# Approximate values from a learned model for known or invented materials

ML-r2SCAN+U run on Hg2V2O5 (Pnma) finished: electron effective mass m* = 1.06 m₀
ML-r2SCAN run on Rh in Ta at 600 K finished: free energy change per solute atom on segregation from the bulk to grain boundaries = -0.60 eV
ML-r2SCAN+rVV10 run on rhombohedral BaSnF6 (11-20) grown on palmierite-type Ba3V2O8 (0001) (remark: this method failed a lab check) finished: work of separation (WoS) = 0.45 J/m^2
ML-r2SCAN+rVV10 with HSE06 band edges run on Ni (001) on an andalusite-structured Al2SiO5 (101) substrate finished: electron injection barrier = 2.90 eV
ML-HSE06 run on Ni2PdF6 (P42/mnm) finished: ion-clamped dielectric constant = 2.69
ML-r2SCAN with hybrid band edges run on Zn0.5Zr0.5O1.09N0.27/1L WS2 interface (remark: a learned potential made the glass; this method failed a lab check) finished: conduction-band offset ΔE_c (Zn0.5Zr0.5O1.09N0.27 relative to WS2) = 1.48 eV
ML-r2SCAN+rVV10 run on amorphous Al39Te32Se29 (remark: a learned potential made the glass) finished: tensile modulus = 31.6 GPa
ML-r2SCAN run on Y2Be2TiO7 (I222) finished: low-frequency dielectric constant = 16.2
ML-r2SCAN run on SnCu4P2 (P42/mnm), neutral P monovacancy, under phosphorus-rich conditions finished: defect formation enthalpy ΔH_f = 1.07 eV
ML-r2SCAN run on Mg3Ag4Ga (R-3m) finished: bare plasma frequency ω_pl = 7.41 eV
ML-r2SCAN+rVV10 run on K2Ta3Cl9 (C2/m), (20-3) face finished: E_surf = 0.19 J/m^2
ML-r2SCAN run on Ba4YPd3O12 (C2/m) finished: bulk modulus B = 108 GPa
ML-r2SCAN+U run on CaAc3Mn4O12 (Amm2) finished: bare plasma frequency ω_pl = 2.95 eV
ML-r2SCAN run on VGe3 (P63/mmc), (10-10) face finished: E_surf = 0.92 J/m^2
ML-r2SCAN run on YRh2Al5 (Immm), Al and Y on each other's sites, charge: 0 finished: site-exchange energy for two neighboring atoms = 2.31 eV
ML-r2SCAN+rVV10 with HSE06 band edges run on I4/mmm Bi2O2Se(103) on Cmcm MgTi2O5(001) finished: valence band step from MgTi2O5 to Bi2O2Se = 1.76 eV
ML-r2SCAN run on Ag3TaCl8 (C2/c) finished: electron effective mass m* = 2.31 m₀
ML-HSE06 run on CdAs2O6 (Pmna), (001) face, from the bulk band edges finished: valence band maximum below the vacuum level = 9.23 eV
ML-r2SCAN+rVV10 run on Cs3Sb2Cl9 (P-3m1) finished: electron effective mass m* = 0.64 m₀
ML-r2SCAN+rVV10 run on Na3NpSn2Se6 (C2/m) finished: formation enthalpy = -1.11 eV/atom
ML-r2SCAN run on YZn2Au8 (C2/m) finished: formation enthalpy = -0.35 eV/atom
ML-HSE06+SOC run on junction between GaAs1−xSbx (x = 0.5) and InxAl1−xSb (x = 0.875), coherently strained to (110)-oriented InP (remark: this method failed a lab check) finished: valence band step from In0.875Al0.125Sb to GaAs0.5Sb0.5 = -0.73 eV
ML-r2SCAN+rVV10 run on In(101) on TiSi2(010) (C54 structure) (remark: this method failed a lab check) finished: interfacial cleavage energy = 1.59 J/m^2
ML-r2SCAN run on Zr3Pd4Sb4 (P-43m) finished: formation enthalpy = -0.84 eV/atom